Output of a DFT surrogate for known or invented materials (not first-principles results):

Calculations on a neutral O vacancy in Ca4B11O20F (space group Cmc21) (O-rich) with ML-r2SCAN meta-GGA yield a defect formation energy of 6.10 eV.
Calculations on a neutral Rh monovacancy in Ba3Fe4Rh4 (space group I-43m) (Rh-rich) with ML-r2SCAN meta-GGA yield a defect formation energy of 1.43 eV.
Calculations on a neutral Te vacancy in AlTe (space group Cm) (Te-rich) with ML-r2SCAN+rVV10 yield a defect formation energy of 2.95 eV.
Calculations on a neutral Si monovacancy in AlFeSi (space group Fdd2) (Si-rich) with ML-r2SCAN meta-GGA yield a defect formation energy of 1.47 eV.
With ML-r2SCAN meta-GGA, we obtain for a neutral Ti vacancy in Ti13Ga3 (space group Amm2) (Ti-rich) a defect formation energy of 1.33 eV.
Calculations on a neutral S vacancy in Ag6GeO4(SO4) (space group I41/amd) (S-rich) with ML-r2SCAN meta-GGA yield a defect formation energy of 9.03 eV.
With ML-r2SCAN meta-GGA, we obtain for a neutral S monovacancy in C10H6O2S2 (space group P2_1/c) (S-rich) a defect formation energy of 1.09 eV.
Calculations on a neutral O monovacancy in BiKO6SrTe (space group Pc) (O-rich) with ML-r2SCAN meta-GGA yield a defect formation energy of 2.51 eV.